Compound  Space group  Method  abs((N_↑ − N_↓)/(N_↑ + N_↓)) at E<sub>F</sub> [%]
PbCu<sub>3</sub>TiIr<sub>3</sub>O<sub>12</sub>  R-3, #148  ML-r²SCAN+U  79.2